Surrogate-model predictions

Within ML-predicted HSE06, F substituting for O paired with Cu at an interstitial site in monoclinic HfO₂ is found to have a binding energy (positive if they attract) (Fermi level at the host's own trapped hole's level) of -0.9 eV.